Surrogate-model predictions

body-centered cubic K(111) covered by body-centered cubic Li(111); ML-r2SCAN+rVV10; interfacial work of separation 0.41 J m-2
AgMg(110)/KCl(001) (rock salt type); ML-r2SCAN+rVV10 (remark: this method failed a lab check: a work of adhesion's change between two substrates); interfacial work of separation 0.34 J m-2